* monoclinic Cr2FeO8Sr (No. 12): ML-r²SCAN+U hole mass 6.1 m_e
* rhombohedral Bi2Se2Te (No. 166): ML-r²SCAN+rVV10 hole mass 0.49 m_e
* monoclinic Ag2HfPt3Se6 (No. 8): ML-HSE06 + spin-orbit coupling hole mass 0.59 m_e
* tetragonal BaCu2Se4Sn (No. 121): ML-r²SCAN+rVV10 hole mass 0.73 m_e
* triclinic LuMo6O72Y35 (No. 1): ML-DFT (r2SCAN) hole mass 11.1 m_e
* RbK2ZnH5 (I4/mcm): ML-DFT (r2SCAN) hole mass 1.40 m_e
* NdZrCoO5 (C2/c): ML-DFT (r2SCAN) hole mass 5.1 m_e
* monoclinic Br6CdKPd (No. 15): ML-r²SCAN+U+rVV10 hole mass 7.7 m_e
* monoclinic CdHfTe6Tl6 (No. 9): ML-DFT (r2SCAN) hole mass 1.00 m_e
* triclinic C2Ge3O25P6 (No. 2): ML-DFT (r2SCAN) hole mass 11.9 m_e
* triclinic Ba2STe (No. 1): ML-HSE06 with spin-orbit coupling where it matters, averaged at 300 K mean hole mass in HSE06 0.93 mₑ
* monoclinic Cl6Cs2InLa (No. 14): ML-r²SCAN+rVV10 hole mass 1.40 m_e
* HfCuO2 (P63/mmc): ML-r²SCAN, averaged at 300 K, over all directions mean hole mass 1.79 mₑ
* Ca3Zn4P4F2 (I4/mmm), carriers: holes: ML-HSE06 with spin-orbit coupling where it matters, averaged at 300 K, over all directions mean hole mass in HSE06 0.51 mₑ
* Rb2TcI6 (Fm-3m): ML-r²SCAN+rVV10 hole mass 1.01 m_e
* monoclinic C6H6N2O (No. 14): ML-r²SCAN+rVV10 hole mass 5.9 m_e
* cubic DyNaO2 (No. 227): ML-r²SCAN+rVV10, without spin-orbit coupling, averaged at 300 K, over all directions mean hole mass 2.82 mₑ
* orthorhombic BeC2F2O6Sr2 (No. 63): ML-DFT (r2SCAN) hole mass 3.8 m_e
* orthorhombic CeCs2S6Sc2 (No. 21): ML-r²SCAN+rVV10 hole mass 1.38 m_e
* triclinic Ga2Li3O16Ta3Ti2 (No. 2): ML-DFT (r2SCAN) hole mass 5.0 m_e
* triclinic SeSnTe (No. 1): ML-r²SCAN+rVV10 hole mass 0.67 m_e
* orthorhombic BaGe3LaNaO9 (No. 19): ML-DFT (r2SCAN) hole mass 12.2 m_e
* monoclinic Ca2MnO7V (No. 8): ML-r²SCAN+U hole mass 8.3 m_e
* orthorhombic Cl6FeRbRh (No. 74): ML-DFT (r2SCAN) hole mass 8.8 m_e
* triclinic B8CuS16Tb2 (No. 1): ML-DFT (r2SCAN) hole mass 4.0 m_e
* Ag3Li2I3Cl2 (I4/mmm): ML-r²SCAN+rVV10 hole mass 1.09 m_e
* orthorhombic O4SnTi (No. 18): ML-DFT (r2SCAN) hole mass 3.14 m_e
* BaCdAs2O7 (P-1): ML-DFT (r2SCAN) hole mass 6.6 m_e
* NaInSe2 (R-3m): ML-HSE06 with spin-orbit coupling where it matters, averaged at 300 K, over all directions mean hole mass in HSE06 0.85 mₑ
* triclinic C18H6F10 (No. 2): ML-r²SCAN+rVV10 hole mass 5.9 m_e
* tetragonal FeH2NaO6V2 (No. 122): ML-r²SCAN+U hole mass 10.6 m_e
* triclinic Mn5O24P6Sb (No. 1): ML-r²SCAN+U hole mass 5.6 m_e